compound	symmetry	method	estimated band gap [eV]
C12H7ClFAs3	#2	ML-r²SCAN+rVV10	2.62